ZrSrGe3O9 [P-6c2, hexagonal]; ML-DFT-r2SCAN; sum of IR intensities: 10309 km/mol
Al2Na2TeS3 [C2, monoclinic]; ML-r2SCAN+rVV10 and r2SCAN; sum of IR intensities: 2829 km/mol
FeLuLiH6 [F-43m, cubic]; ML-DFT-r2SCAN; sum of IR intensities: 6883 km/mol
AlCa2SbO6 [Fm-3m, cubic]; ML-DFT-r2SCAN; sum of IR intensities: 8063 km/mol
Cu7In8CsSe4N12 [C2, monoclinic]; ML-DFT-r2SCAN; sum of IR intensities: 7779 km/mol
ScF3 [R-3c, rhombohedral]; ML-DFT-r2SCAN; sum of IR intensities: 2083 km/mol
Al2AsP [I-42d, tetragonal]; ML-DFT-r2SCAN; sum of IR intensities: 1755 km/mol
Cd4TeSe3 [P-43m]; ML-r2SCAN+rVV10 and r2SCAN; sum of IR intensities: 1237 km/mol
Ti2La2O5S2 [C2/m, monoclinic]; ML-DFT-r2SCAN; sum of IR intensities: 18877 km/mol
AgSc3O6 [P-1, triclinic]; ML-DFT-r2SCAN; sum of IR intensities: 9750 km/mol
orthorhombic RbClO4; ML-DFT-r2SCAN; sum of IR intensities: 1771 km/mol
NiP2S6 [P1, triclinic]; ML-r2SCAN+rVV10 and HSE06; sum of IR intensities: 2545 km/mol
Ag2LuGaO4 [P-3m1]; ML-DFT-r2SCAN; sum of IR intensities: 4664 km/mol
Ce2Te3 [Pnma, orthorhombic]; ML-r2SCAN and PBEsol+U; sum of IR intensities: 1159 km/mol
MnNaCsGe4O10 [P-1, triclinic]; ML-r2SCAN+U and HSE06; sum of IR intensities: 8345 km/mol
NiZnGeO4 [Imma, orthorhombic]; ML-r2SCAN+U and PBEsol+U; sum of IR intensities: 4078 km/mol
Sn2Ce2O7 [Fd-3m, cubic]; ML-DFT-r2SCAN; sum of IR intensities: 9328 km/mol
MnFeF6 [R-3, rhombohedral]; ML-r2SCAN+U and HSE06; sum of IR intensities: 3699 km/mol
Sr5OSe4 [P63/m, hexagonal]; ML-r2SCAN+rVV10 and r2SCAN; sum of IR intensities: 3098 km/mol
TcBaH9 [P63/mmc, hexagonal]; ML-DFT-r2SCAN; sum of IR intensities: 5975 km/mol
HgMg3O4 [Cm, monoclinic]; ML-DFT-r2SCAN; sum of IR intensities: 4429 km/mol
Mo3Sn2TiO15 [P61, hexagonal]; ML-DFT-r2SCAN; sum of IR intensities: 23578 km/mol
K5Tl5O14 [C2/m]; ML-PBEsol+U; sum of IR intensities: 9895 km/mol
TaMg2Se2O2 [P1, triclinic]; ML-DFT-r2SCAN; sum of IR intensities: 5294 km/mol
NaKCl2O8 [C2/c, monoclinic]; ML-DFT-r2SCAN; sum of IR intensities: 3933 km/mol
V2MgO4 [Cm, monoclinic]; ML-r2SCAN+U and HSE06; sum of IR intensities: 5558 km/mol
orthorhombic Sn3Ru2; ML-DFT-r2SCAN; sum of IR intensities: 3529 km/mol
GaAgCaCl6 [P21, monoclinic]; ML-DFT-r2SCAN; sum of IR intensities: 1442 km/mol
SrTi2TeO7 [P21]; ML-DFT-r2SCAN; sum of IR intensities: 13994 km/mol
Sn2BiKB6 [P21, monoclinic]; ML-DFT-r2SCAN; sum of IR intensities: 3706 km/mol
SrCaC2O6 [Pmc21]; ML-DFT-r2SCAN; sum of IR intensities: 6940 km/mol
RbF [Fm-3m, cubic]; ML-DFT-r2SCAN; sum of IR intensities: 284 km/mol